{"formula": "Fe15Al32", "sg": "P4/mmm, no. 123", "xc": "ML-DFT (r2SCAN)", "ΔEf [eV atom⁻¹]": -0.23}
{"formula": "CaRh2Ge", "sg": "P63/mmc, no. 194", "xc": "ML-r2SCAN+rVV10", "shear modulus μ [GPa]": 48.4}
{"formula": "SrCo2GeP", "sg": "I4mm", "case": "P and Co on each other's sites, charge: 0", "xc": "ML-DFT (r2SCAN)", "energy cost of swapping two nearby atoms [eV]": 3.49}
{"formula": "CuGa2/AlGaSb2(110) contact", "xc": "ML-DFT (r2SCAN)", "interface energy [J m-2]": 0.68}
{"formula": "C20H16", "sg": "P-1, no. 2", "xc": "ML-r2SCAN+rVV10", "me* [m_e]": 2.74}
{"formula": "fcc Cu(111) deposited on orthorhombic CdP2(100)", "xc": "ML-r2SCAN+rVV10 with HSE06 band edges", "remark": "this method failed a lab check", "n-type SBH [eV]": 1.01}
{"formula": "NiSi/β-Ga2O3(010) contact", "xc": "ML-r2SCAN with HSE06 band edges", "remark": "this method failed a lab check", "n-type SBH [eV]": 0.47}
{"formula": "(131) Mg5MnS6 surface", "sg": "C2/m, no. 12", "case": "from the bulk band edges", "xc": "ML-DFT (r2SCAN)", "ionization potential (IP) [eV]": 4.97}
{"formula": "MnSi3 gate electrode on amorphous HfO2", "xc": "ML-DFT (r2SCAN)", "remark": "a learned potential made the glass; this method failed a lab check", "eWF [eV]": 3.84}
{"formula": "film of cubic GaN(110) on cubic PbS(100)", "xc": "ML-r2SCAN+rVV10", "remark": "this method failed a lab check", "interfacial work of separation [J m-2]": 0.99}
{"formula": "R-3m Bi(01-12) on I4/mmm Ba2ZnN2(110), fit 2", "xc": "ML-r2SCAN+rVV10", "remark": "this method failed a lab check", "interfacial work of separation [J m-2]": 0.70}
{"formula": "SrNiSi3", "sg": "C2/m", "xc": "ML-DFT (r2SCAN)", "room-temperature resistivity [μΩ-cm]": 29.8}
{"formula": "(102) AlTiN2 surface", "sg": "P4/nmm, no. 129", "xc": "ML-r2SCAN+rVV10", "E_vac − EF [eV]": 2.71}
{"formula": "amorphous Nb36Y31Zr20Sr13 oxide", "xc": "ML-r2SCAN+rVV10", "remark": "a learned potential made the glass", "tensile modulus [GPa]": 97}
{"formula": "(100) Cu5Ga2Al3O10 surface", "sg": "C2/m, no. 12", "xc": "ML-DFT (r2SCAN)", "ionization potential (IP) [eV]": 4.83}
{"formula": "NpCl4", "sg": "I41/amd", "xc": "ML-r2SCAN+rVV10 and HSE06", "static εr": 9.8}
{"formula": "KTaxNb1−xO3 (x = 0.5)/BaSnO3 on SrTiO3(001)", "xc": "an ML model of a dielectric-dependent hybrid + SOC", "remark": "this method failed a lab check", "ΔEv (KTa0.5Nb0.5O3 relative to BaSnO3) [eV]": 0.33}
{"formula": "RbC6HO4Cl2·2H2O", "sg": "P21/c, no. 14", "xc": "ML-DD-r2SCANH with spin-orbit coupling", "predicted band gap Eg [eV]": 3.28}
{"formula": "Lu3TaO7", "sg": "P41, no. 76", "case": "scandium on the lutetium site", "xc": "ML-hybrid DFT (HSE06)", "remark": "further charges may be stable", "charge-state transition level (+/0) referenced to the VBM [eV]": 0.69}
{"formula": "ZnSiAs2", "sg": "I-42d, no. 122", "case": "chromium on the zinc site", "xc": "ML-r2SCAN with HSE06 band edges", "remark": "further charges may be stable", "charge-state transition level (+/0) referenced to the VBM [eV]": 0.31}
{"formula": "As(0001)/monolayer α-In2Se3 (tetrahedral In down)", "xc": "ML-r2SCAN+rVV10", "unrelaxed work of separation W_sep [J m-2]": 0.23}
{"formula": "Ti3V", "sg": "Fm-3m, no. 225", "xc": "ML-DFT (r2SCAN)", "intraband plasma frequency [eV]": 4.28}
{"formula": "SrGa2O4", "sg": "P21, no. 4", "xc": "ML-DFT (r2SCAN)", "valence-band hole effective mass [m_e]": 6.9}
{"formula": "Ba3SiTeSe4", "sg": "I4/mcm", "xc": "ML-r2SCAN+rVV10", "bulk elastic modulus [GPa]": 38.1}
{"formula": "Hg5O4Cl2", "sg": "Ibam, no. 72", "xc": "ML-hybrid DFT (HSE06)", "predicted band gap Eg [eV]": 1.22}
{"formula": "TiSn8SiO20", "sg": "Cmm2", "case": "temperature: 300", "xc": "ML-DFT (r2SCAN)", "direction-averaged phonon thermal conductivity of the isotopically pure crystal at room temperature from the Boltzmann transport equation with r2SCAN [W/m·K]": 14.3}
{"formula": "CaTiAs3F15", "sg": "C2/m, no. 12", "xc": "ML-DFT (r2SCAN)", "remark": "without LO-TO splitting", "highest-frequency Γ mode without LO–TO splitting [1/cm]": 694}
{"formula": "Sr5Ir3O12", "sg": "P-62m", "case": "(10-10) surface", "xc": "ML-DFT (r2SCAN)", "surface energy per unit area [J m-2]": 0.99}
{"formula": "SrCd2GaF8", "sg": "P-1", "xc": "ML-r2SCAN+U", "me* [m_e]": 0.70}
{"formula": "Rb3SbO3", "sg": "C2/c, no. 15", "xc": "ML-DD-r2SCANH with spin-orbit coupling", "predicted band gap Eg [eV]": 5.36}
{"formula": "Ba3SrCaMg3I16", "sg": "P-1", "xc": "ML-r2SCAN+rVV10", "valence-band hole effective mass [m_e]": 2.88}
{"formula": "amorphous SiO2/HfO2 with an oxide layer of 75% Te and 25% Mg", "xc": "ML-DFT (r2SCAN)", "remark": "a learned potential made the glass; this method failed a lab check; the HfO2 is largely crystalline", "change in threshold voltage [V]": -0.727}